Estimated by a model fitted to DFT

## monoclinic hafnium(IV) oxide, Ni-for-Hf substitution adjacent to a S-for-O substitution (Ni_Hf–S_O)
surrogate HSE06 results
binding energy of the complex for Ni_Hf^{2-} + S_O^{2+} -> (Ni_Hf-S_O)^{0} (> 0 is attractive): 2.75 eV